Surrogate-model predictions

* TiSi$_2$ (021) [Cmcm] on top of trigonal La$_2$O$_3$ (01$\bar{1}$1): ML-r2SCAN+rVV10 (remark: this method failed a lab check: work of separation) ideal work of separation (W$_{sep}$) 1.33 J m-2
* hexagonal Mg (10$\bar{1}$1) on top of tetragonal SrS$_2$ (001): ML-r2SCAN+rVV10 (remark: this method failed a lab check: work of separation) ideal work of separation (W$_{sep}$) 2.05 J m-2